Values estimated by a neural network for known or invented materials.

Task: estimate the ML-r2SCAN+U+rVV10 result for Mn6NbMo2SbO17 (space group #146).
Answer: formation energy from the elements -2.1 eV/atom